A fitted model's guesses (not simulated directly)

At the ML-HSE06 on a learned potential's paths level, interstitial Zn (Zn$_{i}$) diffusion in Zn$_{3}$Ga$_{3}$Ge$_{2}$SbO$_{14}$ in No. 150 (ion charge: 2, path: the easiest) shows a diffusion barrier of 0.70 eV.
At the ML-r2SCAN meta-GGA level, the (Ir_Mo + Mo_Ir) defect complex in MoIrP in No. 62 (charge: 0) shows an energy cost of swapping two nearby atoms of 2.27 eV.
According to an ML model of a learned potential, amorphous As21Si12Se67 has a volumetric mass density of 3.77 g/cm^3.
At the ML-r2SCAN meta-GGA level, NaTa2Te4 in Pmmn shows a rigidity modulus of 19.0 GPa.
According to ML-r2SCAN meta-GGA, amorphous S53Al41Y6 oxynitride with 39% N (remark: a learned potential made the glass) has a per-atom formation energy of -1.97 eV/atom.
At the ML model of the study of a defect (r²SCAN, against HSE06's band edges) level, Ca on Tl's site in Tl4CaU3O12 in Im-3m (remark: further charges may be stable) shows a formation energy of the defect with the Fermi level at mid-gap, under growth conditions that favour it of 0.45 eV.
At the ML-r²SCAN+rVV10 level, monolayer BiOCl on TiTe2 shows an unrelaxed work of separation W$_{sep}$ of 0.22 J/m2.
According to ML-r²SCAN+rVV10 with HSE06 band edges, Sn at the In position (Sn$_{In}$) in ordered In$_{0.875}$Al$_{0.125}$P in No. 216 (at the chemical potential limit most favorable to the defect) (remark: further charges may be stable) has a formation energy for E$_{F}$ in the middle of the band gap of -0.08 eV.
At the ML-r²SCAN+U, with HSE06's ε∞ level, Mn3Cr3O8 in C2/m shows a static ε$_{r}$ of 10.0.
At the ML-r²SCAN with HSE06 band edges level, Rh3Se8 on Cd2SeTe(001) (remark: this method failed a lab check) shows an n-type Schottky barrier of 0.32 eV.
At the ML-r2SCAN meta-GGA level, Y$_{2}$Ga$_{10}$FeIr$_{4}$ in No. 58 shows a B$_{0}$ of 135 GPa.
At the ML-r2SCAN meta-GGA level, RbCo$_{3}$Ag$_{9}$C$_{19}$N$_{19}$ in No. 104 shows an estimated band-gap energy of 1.96 eV.
According to ML-r2SCAN meta-GGA, Co3Mo on amorphous Al2O3 (remark: a learned potential made the glass) has an unrelaxed work of separation of 1.79 J/m2.
At the ML-r2SCAN meta-GGA level, LiMg$_{6}$FeO$_{8}$ in No. 123 shows a rigidity modulus of 124 GPa.
According to ML-r²SCAN+U, RbNaMnSi4O10 in P-1 has a hole effective mass of 25.9 m_0.
According to ML-RPBE, the (001) surface of Ca8Mg3 in P-1 has an adsorption energy of CO calculated with the RPBE functional of -1.22 eV.
According to ML-r2SCAN meta-GGA, the (20$\bar{2}$1) surface of NaErPb in No. 194 has a work function Φ of 3.14 eV.
According to ML-r²SCAN+rVV10 with HSE06 band edges, hexagonal Mg (0001) deposited on cubic AlP (110) (remark: this method failed a lab check) has an n-type Schottky barrier of 0.59 eV.
At the ML-r²SCAN+rVV10 with HSE06 band edges level, Rh(001) on PbO(001) (litharge structure) shows an n-type Schottky barrier of 0.85 eV.
According to an ML model of a dielectric-dependent hybrid + spin-orbit coupling, the SrGeO$_{3}$–AgNb$_{x}$Sb$_{1-x}$O$_{3}$ (x = 0.75) heterointerface grown on K$_{0.5}$Ag$_{0.5}$Ta$_{0.25}$Sb$_{0.75}$O$_{3}$(001) (remark: this method failed a lab check) has a valence band offset (SrGeO$_{3}$ relative to AgNb$_{0.75}$Sb$_{0.25}$O$_{3}$) of -0.33 eV.
At the ML-r²SCAN+rVV10 level, amorphous Ta$_{2}$O$_{5}$/Al$_{2}$O$_{3}$-doped ZrO$_{2}$ (11.9 mol% Ta$_{2}$O$_{5}$ and 7.1 mol% Al$_{2}$O$_{3}$) (remark: a learned potential made the glass) shows an elastic modulus (E) of 131 GPa.
According to ML-r²SCAN with HSE06 band edges, K at the Ba position (K$_{Ba}$) in BaGe(PO$_{4}$)$_{2}$ in No. 12 (remark: further charges may be stable) has a transition level ε(0/−1) measured from the VBM of 1.30 eV.
At the ML-r2SCAN meta-GGA level, Ba4In2TeO11 in Pna21 shows a formation energy per atom of -2.11 eV/atom.
At the ML-r2SCAN meta-GGA level, amorphous Si51Al43Sr6 oxide (remark: a learned potential made the glass) shows a static dielectric constant ε$_{0}$ of 5.86.